Compound  Symmetry  Method  E_form [eV atom⁻¹]
Sc4Ni2Hg5  I4/mmm  ML-r2SCAN  -0.40
TiTa2NiCoGeC3  P4mm, #99  ML-PBEsol  -0.52
C2H12Br4HgN2O  P21/m, #11  ML-r2SCAN+rVV10  -0.48
Sc4CuNiO10  Amm2  ML-r2SCAN+U  -2.59